Estimated by a model fitted to DFT

1. CuAu (101)/Sn-terminated CaSnO3 (010) interface: ML-predicted r2SCAN+rVV10 (remark: this method failed a lab check: a work of adhesion's change between two substrates) separation work 1.41 J/m^2